Estimated by a model fitted to DFT

o-HfO₂ [Pca2₁], defect pair of silver incorporated on the hafnium sublattice and fluorine incorporated on the oxygen sublattice by estimated HSE06 hybrid DFT (remark: shallow levels aren't counted) => transition level ε(4-/2-) measured from the VBM 5.76 eV